Estimates for ideal, clean interfaces

According to ML-predicted r2SCAN+rVV10, a Ti(0001)/fluorite-type CoSi2(111) stack (remark: this method has passed no lab check, and failed one on pairs that react) has a work of separation of 4.6 J m-2.